Estimates, from a fitted model

Each compound, then its ML-estimated band gap [electron-volts]
manganese gallium oxide Mn0.39Ga1.61O3: 3.35
copper gallium chromium oxide CuGa0.32Cr0.68O2: 2.93
GeGa2HgSe6: 2.00
NaP2Au3S10: 2.15
CsSnSbO4: 3.45
Cs7Nd0.01Fe3.99Te8: 1.37
LaDy3Se0.24S5.76: 2.29
PbGeO2: 1.89